Estimates, from a fitted model

# ML-estimated volume per atom [Å³]; ML-estimated thermal conductivity [W/(m K)]; ML-estimated hardness [gigapascals]
O3C2N 14.6 4.1 1.61
Li2CaSn3S8 22 1.3 2.36
Sc₂Er 27 11 0.76
Fe₂H₅C₂S₂Br₅O₈ 16.6 1.7 1.69
H₆C₃P₄F₆ 12.9 1.8 1.57
SnLaCsSe₄ 34 0.65 1.56
As3Ni5 12.9 13 3.06
Sb₂AsSe₂ 26 0.8 1.31
ScSr₃CO₃F₇ 13.8 1.4 3.00
Mo₂EuLiO₈ 13.6 3.0 5.2
Fe₃La₁₂K₁₁O₂₈ 17.3 1.7 4.14
AlRbCl₄ 31 0.77 0.62
Ti₃La₂Cs₂O₁₀ 14.4 1.4 6.2
NaMg3.95Zn0.05As3O12 11.4 3.2 6.8
CuSr₂SO₆ 12.9 2.4 5.6
ZnS₀.₀₈Se₀.₉₂ [F4̄3m] 22 7.1 1.50